# ML estimates for materials that may not exist (not calculations)

cubic LaPt2(100) grown on orthorhombic LaYO3(001) was studied in ML-r2SCAN+rVV10 (remark: this method failed a lab check), where its work of separation per unit area equals 1.80 J/m^2.

Within ML-r2SCAN+rVV10, orthorhombic MgTi2O5(110) grown on tetragonal Ga2AsP(100) [zincblende (110)] (remark: this method failed a lab check) is found to have a work of separation per unit area of 0.73 J/m^2.

Within ML-r2SCAN+rVV10, orthorhombic Pd3S(111) grown on orthorhombic Ag3Sn(100) (remark: this method failed a lab check) is found to have a work of separation per unit area of 2.33 J/m^2.

hexagonal BaAgP(10-10) grown on rhombohedral Ge4As2Te7(0001) was studied in ML-r2SCAN+rVV10 (remark: this method failed a lab check), where its work of separation per unit area equals 0.47 J/m^2.

Within ML-r2SCAN+rVV10, Fm-3m KF(100) on I41/a CaZnF4(001) (remark: this method failed a lab check) is found to have a work of separation per unit area of 0.53 J/m^2.

Within ML-r2SCAN+rVV10, cubic LaMg(110) grown on monoclinic Sr2Ru3O10(100) (remark: this method failed a lab check) is found to have a work of separation per unit area of 5.01 J/m^2.

Within ML-r2SCAN+rVV10, Pm-3m LaMg(110) on C2/c BiO2(100) (remark: this method failed a lab check) is found to have a work of separation per unit area of 5.07 J/m^2.

cubic LaMg2(110) grown on cubic RbBr(100) was studied in ML-r2SCAN+rVV10 (remark: this method failed a lab check), where its work of separation per unit area equals 0.36 J/m^2.

orthorhombic Hf3AlN(001) grown on cubic PmPo(100) was studied in ML-r2SCAN+rVV10 (remark: this method failed a lab check), where its work of separation per unit area equals 1.68 J/m^2.

Within ML-r2SCAN+rVV10, R-3m Bi2Se3(0001) on P63/mmc MoS2(0001) (remark: this method failed a lab check) is found to have a work of separation per unit area of 0.27 J/m^2.

C2/c Ba2ZnO3(001) on Cmcm ZrSi2(021), fit 4 was studied in ML-r2SCAN+rVV10 (remark: this method failed a lab check), where its work of separation per unit area equals 1.47 J/m^2.

Within ML-r2SCAN+rVV10, fcc Ac(100) grown on cubic Ge(111) (remark: this method failed a lab check) is found to have a work of separation per unit area of 2.41 J/m^2.